Estimates from a network trained on simulations for materials that may not exist.

Formula	Symmetry	Functional	Permittivity at 633 nm (ε1)
Ag1 Ti1 Zr2	P4mm	ML-r²SCAN	-8.1